ML-RPBE gives In$_2$N$_4$SnZn(110) surface (space group #31) a ΔE_Cl (RPBE) of -0.30 eV. ML-r2SCAN meta-GGA predicts that a neutral O vacancy in Sr10Nb2CdTeRh2O22 (space group P1) (O-rich) has an E$_{form}$ of 2.92 eV. ML-r2SCAN meta-GGA predicts that the (10-10) surface of SrGa4O7 (space group P63/m) (from the bulk band edges) has an ionisation energy of 6.77 eV. ML-r2SCAN meta-GGA predicts that TiV2Al (space group P4/mmm) has a predicted band gap of 0.00 eV. ML-r2SCAN+rVV10 predicts that CuAu(101) on MoN(10−10) (δ-MoN structure) (remark: this method failed a lab check) has a work of separation of 1.97 J m⁻². ML-r2SCAN meta-GGA gives non-crystalline Zr-Mo-P (25 at.% Mo and 14 at.% P, balance Zr) (remark: a learned potential made the glass; the modulus is about 15% above a fully relaxed glass's) an E of 107 GPa. ML-r2SCAN+U+rVV10 predicts that CrP3H8NO5 (space group C2/c) has a conduction-band effective mass of 8.9 m_0. ML-HSE06 hybrid DFT predicts that BaCoF$_6$Ge (space group #5) has an ε$_∞$ of 2.31.